At the ML-r2SCAN+rVV10 level, C13H13NO4 (C2) shows a rate of change of the band gap with pressure of -98 meV/GPa.

According to ML-r²SCAN, triclinic NaAgRh₂F₁₂ (sodium silver rhodium fluoride) (P1̄) has a rate of change of the band gap with pressure of -13 meV/GPa.

At the ML-r²SCAN level, orthorhombic Ba₂NbWN₅ (barium niobium tungsten nitride) (Cmc2₁) shows a rate of change of the band gap with pressure of -2 meV/GPa.

According to ML-r2SCAN+rVV10, rhombohedral ScSnS₃ (scandium tin sulfide) (R3) has a rate of change of the band gap with pressure of -59 meV/GPa.